Machine-learning estimates for materials that may not exist (not simulated directly)

Formula & Symmetry & Method & Formation enthalpy [eV atom⁻¹] \\
\hline
Ce₂Zr₃Ti₄Sb₉ & P-4m2, no. 115 & ML-r²SCAN & -0.79 \\
NaCa₃NdMgF₁₂ & P-1, no. 2 & ML-r2SCAN0 & -3.92 \\
La4Mg2Ag2Au5S2 & I-4m2 & ML-r²SCAN & -1.05 \\
V₄ZnSnC₂ & P-6m2, no. 187 & ML-r²SCAN & -0.40 \\
BaZr₃Sn₂Pd₂Rh₉ & P-4m2, no. 115 & ML-r²SCAN & -0.65 \\
AlCuO & P6₃/mmc, no. 194 & ML-r²SCAN & -1.52 \\
Cu5ScS4 & Immm & ML-r²SCAN & -0.65 \\
Ba₃SrZr₄O₁₂ & Cmcm, no. 63 & ML-r²SCAN & -3.60 \\
GeRuP & P-62m, no. 189 & ML-r²SCAN & -0.34 \\
AgBiMgTe₃ & P2₁/m, no. 11 & ML-r2SCAN+rVV10 & -0.40 \\
SrCu3 & R3m & ML-r²SCAN & -0.01 \\
Sc₁₁AsPPt₃SeS₃ & I4/mmm, no. 139 & ML-r²SCAN & -1.54 \\
Al₁₅Sn₈O₂₈(PO₄) & P1, no. 1 & ML-r2SCAN+U & -2.68 \\
K₂PbO₂ (potassium plumbite) & Pbcn, no. 60 & ML-r2SCAN+rVV10 & -1.44 \\
Fe₆Bi₉Se₁₅O₅ & P6₃/m, no. 176 & ML-r2SCAN+rVV10 & -0.61 \\
LaTe₃ (lanthanum tritelluride) & Cmcm, no. 63 & ML-optB86b-vdW & -1.11 \\